{"formula": "amorphous 64GeO2-24SnO2-12ZnO (mol%)", "xc": "ML-r²SCAN+rVV10", "remark": "a learned potential made the glass", "average cation coordination number": 4.66}
{"formula": "Zr2Hf3Ge3", "sg": "Pmmm, no. 47", "xc": "ML-r2SCAN", "solar absorptivity of the opaque material [%]": 45.1}
{"formula": "PbNiTi", "sg": "F-43m, no. 216", "xc": "ML-r2SCAN", "highest LO phonon frequency at Γ [cm-1]": 263}
{"formula": "Fe2TiSi", "sg": "Fm-3m", "xc": "ML-r2SCAN", "density [g/cc]": 6.97}
{"formula": "Ho5Mg3Sc5Ge3", "sg": "P4/m", "xc": "ML-r2SCAN", "max. plasma freq. [eV]": 2.05}
{"formula": "Na6Ca9Nb2Sb4O27", "sg": "R32", "xc": "ML-r2SCAN", "piezoelectric stress coefficient e_33 maximized over crystal orientation [C m⁻²]": 0.34}
{"formula": "Al2Fr3H9", "sg": "P6_3/mmc, no. 194", "xc": "ML-r2SCAN", "hole effective mass along [001] [m_e]": 2.64}
{"formula": "ZrSe2S", "sg": "P2_1/m, no. 11", "xc": "ML-r²SCAN+rVV10 and r²SCAN", "electron polaron binding energy E_p [meV]": 16}